Surrogate-model predictions

tetragonal ZrO2, nickel interstitial migration, charge state 0
functional: ML-estimated HSE
migration barrier: 1.36 eV

α-quartz SiO2, rhenium interstitial migration, charge state +2
functional: ML-r²SCAN
migration barrier: 1.05 eV

orthorhombic Si2N2O, zirconium interstitial migration, charge state +4
functional: ML-r²SCAN
migration barrier: 1.58 eV

GaN, tungsten interstitial migration, charge state 0
functional: estimated r²SCAN
migration barrier: 2.19 eV

bixbyite In2O3, palladium interstitial migration, charge state +4
functional: ML-predicted HSE
migration barrier: 1.57 eV

polar orthorhombic HfO2, ruthenium interstitial migration, charge state +2
functional: ML-r²SCAN
migration barrier: 3.11 eV

InP, tellurium interstitial migration, charge state +1
functional: ML-r²SCAN
migration barrier: 0.97 eV

WSe2 (P63/mmc), Ca migration by the interstitial mechanism, bulk 2H, charge +2
functional: ML-r²SCAN
migration barrier: 1.45 eV

AlAs, zirconium interstitial migration, charge state +1
functional: ML-estimated r²SCAN
migration barrier: 2.16 eV

GaP, calcium interstitial migration, charge state +2
functional: ML-r²SCAN
migration barrier: 1.46 eV

zinc-blende ZnS, palladium interstitial migration, charge state +2
functional: surrogate HSE
migration barrier: 0.75 eV

rhombohedral YOF, argon interstitial migration, charge state 0
functional: estimated r²SCAN
migration barrier: 1.33 eV

SiC (F-43m), H migration by the vacancy mechanism, 3C, on Si's site, paired with a vacancy of Si, charge -1
functional: surrogate r²SCAN
migration barrier: 4.57 eV

Ge, antimony interstitial migration, charge state +3
functional: estimated r²SCAN
migration barrier: 1.41 eV

bixbyite Sc2O3, migration of the Re_{Sc}–V_{Sc} pair, charge state -3
functional: estimated r²SCAN
migration barrier: 3 eV

ordered zinc-blende InGaAs2, hafnium interstitial migration, charge state +2
functional: surrogate HSE
migration barrier: 1.37 eV